Estimates for ideal, clean interfaces

formula, functional, remark, result
Fm-3m LaS(100) on Cmce CoGe2(111), ML-r2SCAN+rVV10, -, work of separation (WoS) 1.7 J/m^2
cubic AuZn(110)/β-Co(110) interface, ML-r2SCAN+rVV10, -, work of separation (WoS) 3.2 J/m^2
film of Ru(0001) on W-terminated W2B(001) (CuAl2 structure), ML-r2SCAN+rVV10, "this method has passed no lab check, and failed one on pairs that react", interfacial cleavage energy 6.2 J/m^2
monoclinic TaAs2(20-1)/β-CdUO4(010) interface, ML-r2SCAN+rVV10, this method failed a lab check: work of separation, work of separation (WoS) 1.2 J/m^2
MAX-phase V2GaC(0001)/cubic Ca(111) interface, ML-r2SCAN+rVV10, -, work of separation (WoS) 2.3 J/m^2
tetragonal Mn2Au(001)/cubic KBr(110) interface, ML-r2SCAN+rVV10, this method failed a lab check: work of separation, work of separation (WoS) 0.4 J/m^2
cubic ScSb(100)/rhombohedral CaCO3(10-14) interface, ML-r2SCAN+rVV10, this method failed a lab check: work of separation, work of separation (WoS) 0.5 J/m^2
Ru(0001) on ZrO2(111) (baddeleyite structure), ML-r2SCAN+rVV10, this method failed a lab check: a work of adhesion's change between two substrates, interfacial cleavage energy 1.5 J/m^2
body-centered cubic Li(111)/cubic LaCd(111) interface, ML-r2SCAN+rVV10, -, work of separation (WoS) 1.5 J/m^2
fcc Cu(100)/β-Li3Sb(110) interface, ML-r2SCAN+rVV10, this method failed a lab check: work of separation, work of separation (WoS) 1.7 J/m^2
cubic YPt3(110)/cubic CsBr(110) interface, ML-r2SCAN+rVV10, this method failed a lab check: work of separation, work of separation (WoS) 1 J/m^2
cubic CaF2(110)/orthorhombic CdP2(100) interface, ML-r2SCAN+rVV10, -, work of separation (WoS) 0.5 J/m^2
I4/mmm TiGa3(112) on I41md TaAs(001), ML-r2SCAN+rVV10, -, work of separation (WoS) 4 J/m^2
Cmcm ScGe(111) on I4/mmm TiH2(101), ML-r2SCAN+rVV10, -, work of separation (WoS) 1.8 J/m^2
film of Pd(001) on La2SiO5(−101) (X1 oxyorthosilicate structure), ML-r2SCAN+rVV10, this method failed a lab check: a work of adhesion's change between two substrates, interfacial cleavage energy 1.2 J/m^2
rhombohedral KNdS2(0001)/orthorhombic Ba2ZnSb2(010) interface, ML-r2SCAN+rVV10, -, work of separation (WoS) 0.3 J/m^2
β-Mn-type Mo3Al2C(110)/cubic Nb3Al2C(110) interface, ML-r2SCAN+rVV10, -, work of separation (WoS) 5.1 J/m^2
monoclinic Pt6Si5(001)/cubic Cs2PtCl6(111) interface, ML-r2SCAN+rVV10, this method failed a lab check: work of separation, work of separation (WoS) 0.7 J/m^2
matlockite-type PbBrF(001)/cubic SrTe(100) interface, ML-r2SCAN+rVV10, -, work of separation (WoS) 0.3 J/m^2
F-43m ScAuSn(110) on Pnma YScO3(001), ML-r2SCAN+rVV10, -, work of separation (WoS) 1.7 J/m^2
R-3m RbDyO2(10-14) on I-42d CuAlS2(110), ML-r2SCAN+rVV10, -, work of separation (WoS) 0.9 J/m^2
cubic AuZn(110)/tetragonal CuAl2(211) interface, ML-r2SCAN+rVV10, -, work of separation (WoS) 2.3 J/m^2
orthorhombic InGaN2(100) [wurtzite (11-20)]/cubic ThO2(110) interface, ML-r2SCAN+rVV10, -, work of separation (WoS) 1.1 J/m^2
NaCl-type InTe(100)/cubic antiperovskite Sr3BiN(110) interface, ML-r2SCAN+rVV10, this method failed a lab check: work of separation, work of separation (WoS) 0.8 J/m^2